Estimated by a model fitted to DFT

At the ML-r2SCAN+rVV10 level, CdP2(010) (Pna2_1) with a Zn2PN3(100) (Cmc2_1) overlayer shows a work of separation of 0.8 J/m².

According to ML-r2SCAN+rVV10, YAlO3(001) (Pnma) with a Li2Te(110) (Fm-3m) overlayer has a work of separation of 0.8 J/m².

At the ML-r2SCAN+rVV10 level, ScSi(010) (Cmcm) with an IrO2(100) (P4_2/mnm) overlayer shows a work of separation of 4.2 J/m².

At the ML-r2SCAN+rVV10 level, Fm-3m PrH2(111) on P21/c HfO2(10-1) (remark: this method failed a lab check: work of separation) shows a work of separation of 1.4 J/m².

At the ML-r2SCAN+rVV10 level, a film of Ga(010) on ZnO(10−10) (wurtzite type) (remark: this method failed a lab check: a work of adhesion's change between two substrates) shows a work of separation of 1.5 J/m².

At the ML-r2SCAN+rVV10 level, YAg(100) (Pm-3m) with a HfTe3(001) (P2_1/m) overlayer shows a work of separation of 2.3 J/m².

At the ML-r2SCAN+rVV10 level, RuAl(110) on V-ended SrVO3(001) (cubic perovskite structure) (remark: this method has passed no lab check, and failed one on pairs that react) shows a work of separation of 1.9 J/m².

At the ML-r2SCAN+rVV10 level, I4/m Zr5Te4(110) on I4/mmm K2MgH4(001) (remark: this method failed a lab check: work of separation) shows a work of separation of 0.6 J/m².

According to ML-r2SCAN+rVV10, I4/mcm W5Si3(110) on Cmc21 BaMgF4(010) (remark: this method failed a lab check: work of separation) has a work of separation of 0.6 J/m².

At the ML-r2SCAN+rVV10 level, Mn2Au(001) (I4/mmm) with a Nb5B6(010) (Cmmm) overlayer shows a work of separation of 5 J/m².

At the ML-r2SCAN+rVV10 level, Ir3Si4(100) (Pnma) with a CuMnAs(001) (P4/nmm) overlayer shows a work of separation of 3.4 J/m².

At the ML-r2SCAN+rVV10 level, a film of CuAu(101) on N-terminated TaN(0001) (tungsten carbide structure) (remark: this method has passed no lab check, and failed one on pairs that react) shows a work of separation of 2.1 J/m².

According to ML-r2SCAN+rVV10, Li(110) (Im-3m) with a Co2B(101) (I4/mcm) overlayer has a work of separation of 2.6 J/m².

According to ML-r2SCAN+rVV10, GeTe(11-20) (R3m) with a CuAl2(110) (I4/mcm) overlayer (remark: this method failed a lab check: work of separation) has a work of separation of 1.1 J/m².

At the ML-r2SCAN+rVV10 level, SrPd2(111) (Fd-3m) with a Zr3Al3C5(0001) (P6_3/mmc) overlayer shows a work of separation of 2.6 J/m².

According to ML-r2SCAN+rVV10, Fm-3m ScAs(100) on P63/mmc TlInS2(0001) (remark: this method failed a lab check: work of separation) has a work of separation of 0.4 J/m².